# A fitted model's guesses for real and hypothetical materials (not calculations)

Formula, Functional, Remark, Young's modulus of elasticity [GPa]
"amorphous In–Zn–Sn–Y–O (20 at.% In, 8.4 at.% Zn, 8 at.% Sn, 3.6 at.% Y and 59.9 at.% O)", ML-r²SCAN+rVV10, a learned potential made the glass, 110
"amorphous P–La–O (18.6 at.% P, 14 at.% La and 67.4 at.% O)", ML-r²SCAN+rVV10, a learned potential made the glass, 59
amorphous Ge29Ga4Se67, ML-r²SCAN+rVV10, a learned potential made the glass, 16.3
"amorphous Al–Zr–Hf–O (17 at.% Al, 10.8 at.% Zr, 8.3 at.% Hf and 63.8 at.% O)", ML-r²SCAN+rVV10, a learned potential made the glass, 148
"amorphous Ta–Ti–Bi–O (15.5 at.% Ta, 11.4 at.% Ti, 4.7 at.% Bi and 68.5 at.% O)", ML-r²SCAN+rVV10, a learned potential made the glass, 92
CoFeP glass (atomic ratio Co:Fe:P = 43:32:25), ML-r2SCAN, a learned potential made the glass; the modulus is about 15% above a fully relaxed glass's, 164
amorphous Hf75Si25 oxynitride with 36% N, ML-r²SCAN+rVV10, a learned potential made the glass, 151
amorphous YAsSbTe (atomic ratio Y:As:Sb:Te = 26:19:27:28), ML-r²SCAN+rVV10, a learned potential made the glass, 38.7
amorphous GePTe (atomic ratio Ge:P:Te = 14:4:82), ML-r²SCAN+rVV10, a learned potential made the glass, 19.3
amorphous Ag17Se38W45, ML-r²SCAN+rVV10, a learned potential made the glass, 69
amorphous MoCoB (atomic ratio Mo:Co:B = 41:11:48), ML-r2SCAN, a learned potential made the glass; the modulus is about 15% above a fully relaxed glass's, 271
"amorphous BCNO (atomic ratio B:C:N:O = 19:46:6:29, 2.471 g/cc)", ML-r²SCAN+rVV10, a learned potential made the glass, 208
amorphous H54C26Ta20 at 2.061 g/cm³, ML-r²SCAN+rVV10, a learned potential made the glass, 150
"amorphous Ga–In–Sn–Zn–O (12.5 at.% Ga, 12.5 at.% In, 9.4 at.% Sn, 4.7 at.% Zn and 60.9 at.% O)", ML-r²SCAN+rVV10, a learned potential made the glass, 114
"amorphous Hf–Al–Mg–O (23 at.% Hf, 7.7 at.% Al, 5.9 at.% Mg and 63.4 at.% O)", ML-r²SCAN+rVV10, a learned potential made the glass, 149
amorphous Sb32In9Te59, ML-r²SCAN+rVV10, a learned potential made the glass, 21.6
amorphous P52Bi38Ca10 oxide, ML-r²SCAN+rVV10, a learned potential made the glass, 49.2
amorphous GeAsSbSe (atomic ratio Ge:As:Sb:Se = 25:12:15:48), ML-r²SCAN+rVV10, a learned potential made the glass, 23.5
"amorphous In–Sn–Ga–O (19.2 at.% In, 11.3 at.% Sn, 7.2 at.% Ga and 62.3 at.% O)", ML-r²SCAN+rVV10, a learned potential made the glass, 116
amorphous GeAsSeS (atomic ratio Ge:As:Se:S = 10:29:47:14), ML-r²SCAN+rVV10, a learned potential made the glass, 14.9
CaCuB glass (atomic ratio Ca:Cu:B = 59:8:33), ML-r2SCAN, a learned potential made the glass; the modulus is about 15% above a fully relaxed glass's, 26.5
amorphous Al49Hf31H20 oxide, ML-r²SCAN+rVV10, a learned potential made the glass, 140
"amorphous Te–Y–Sr–O (24.7 at.% Te, 7.2 at.% Y, 3.9 at.% Sr and 64.2 at.% O)", ML-r²SCAN+rVV10, a learned potential made the glass, 46.8
amorphous GeAsSe (atomic ratio Ge:As:Se = 8:22:70), ML-r²SCAN+rVV10, a learned potential made the glass, 13.7
"amorphous Te–Hf–O (29 at.% Te, 4.3 at.% Hf and 66.7 at.% O)", ML-r²SCAN+rVV10, a learned potential made the glass, 50.5
"amorphous Zr–Al–B–O (21.1 at.% Zr, 7.5 at.% Al, 7.2 at.% B and 64.2 at.% O)", ML-r²SCAN+rVV10, a learned potential made the glass, 127
amorphous GeSbTeSe (atomic ratio Ge:Sb:Te:Se = 30:6:25:39), ML-r²SCAN+rVV10, a learned potential made the glass, 19.6
"amorphous AlBCH (atomic ratio Al:B:C:H = 37:10:47:6, 2.275 g/cc)", ML-r²SCAN+rVV10, a learned potential made the glass, 194
"amorphous Bi–Ta–Al–O (19 at.% Bi, 12 at.% Ta, 4.2 at.% Al and 64.8 at.% O)", ML-r²SCAN+rVV10, a learned potential made the glass, 65
ZrCoNiTa glass (atomic ratio Zr:Co:Ni:Ta = 58:20:11:11), ML-r2SCAN, a learned potential made the glass; the modulus is about 15% above a fully relaxed glass's, 80
amorphous In68Ga20Fe12 oxide, ML-r²SCAN+rVV10, a learned potential made the glass, 109
"amorphous Ta–W–O–N (18.8 at.% Ta, 10.6 at.% W, 54.4 at.% O and 16.2 at.% N)", ML-r²SCAN+rVV10, a learned potential made the glass, 92